The (111) surface of NaMg6GaO8 [P4/mmm] was studied in ML-r2SCAN+U, where its ionization potential (IP) equals 4.9 eV. Within ML-r2SCAN meta-GGA, the (2-1-13) facet of Ni6Ga2O9 [R-3] is found to have an ionization potential (IP) of 5.2 eV. The (20-1) facet of Cu2Hf6O13 [C2/m] was studied in ML-r2SCAN meta-GGA, where its ionization potential (IP) equals 5.4 eV. The (112) facet of Mg3SnTe4 [I-42m] was studied in ML-r2SCAN+rVV10, where its ionization potential (IP) equals 5.1 eV. The (110) facet of Mg2ZnSb2 [I-42d] was studied in ML-r2SCAN meta-GGA, where its ionization potential (IP) equals 4.6 eV. The (001) surface of Li2CuSbS4 [I-42m] was studied in ML-r2SCAN+rVV10, where its ionization potential (IP) equals 4.9 eV. The (20-1) surface of Sr2BiB3S8 [Cm] was studied in ML-r2SCAN meta-GGA, where its ionization potential (IP) equals 5.9 eV. The (22-1) surface of CaLaMgFeO6 [Cc] was studied in ML-r2SCAN+rVV10, where its ionization potential (IP) equals 5.9 eV.